Predictions of a model fitted to DFT for materials that may not exist (not calculations).

RaGe2Te3Se2 (Fd-3m, #227)
functional: ML-r²SCAN+rVV10
shear modulus: 13.3 GPa

AlZn2Bi (Fm-3m)
functional: ML-DFT (r2SCAN)
shear modulus: 9.0 GPa